Estimated by a model fitted to DFT

With ML-estimated r2SCAN+rVV10, we obtain for a cubic LaSb(100)/tetragonal Ti$_{5}$Te$_{4}$(110) junction an interfacial work of separation of 0.62 J m-2. With ML-estimated r2SCAN+rVV10, we obtain for P42/mnm MoO2(101) on P3121 AlPO4(10-10) (remark: this method failed a lab check: work of separation) an interfacial work of separation of 1.4 J m-2. With ML-estimated r2SCAN+rVV10, we obtain for a tetragonal TaO$_{2}$(110)/cubic LaSn$_{3}$(110) junction an interfacial work of separation of 1.52 J m-2. With ML-estimated r2SCAN+rVV10, we obtain for Fd-3m LaRh2(110) on Fm-3m Mg2Sn(110) (remark: this method failed a lab check: work of separation) an interfacial work of separation of 2.39 J m-2.